{"compound": "CdO (100)/CuAlS₂ (110) heterointerface", "method": "ML-r²SCAN+rVV10 with HSE06 band edges", "valence band offset (film relative to the substrate) [eV]": -0.97}
{"compound": "CuGaTe2", "space_group": "I-42d", "system": "Ga vacancy", "method": "ML-r²SCAN+rVV10 with HSE06 band edges", "remark": "further charges may be stable", "acceptor level (0/-) above Ev [eV]": 0.00}
{"compound": "BaGa2S2Se2", "space_group": "P3m1", "system": "(01-13) surface", "method": "ML-RPBE", "adsorption energy of OH calculated with the RPBE functional [eV]": 0.39}
{"compound": "TaSi₂/ZnO (0001̄) Schottky contact", "method": "ML-r²SCAN with HSE06 band edges", "remark": "this method failed a lab check", "n-type Schottky barrier [eV]": -0.01}
{"compound": "(202̄5) Ca₃Ta₄O₁₂F₂ surface", "space_group": "R3̄m, rhombohedral", "method": "ML-r²SCAN", "E_vac − E_VBM [eV]": 6.45}
{"compound": "Mg₂AlF₇", "space_group": "P4₂/mnm, tetragonal", "method": "ML-r²SCAN", "modulus of rigidity [GPa]": 57}
{"compound": "Zr2NiN3", "space_group": "Immm", "method": "ML-r²SCAN", "B0 [GPa]": 236}
{"compound": "(112̄2) Sc₂Mn₉BiPb₃ surface", "space_group": "P3, trigonal", "method": "ML-RPBE", "adsorption energy of OH calculated with the RPBE functional [eV]": -1.51}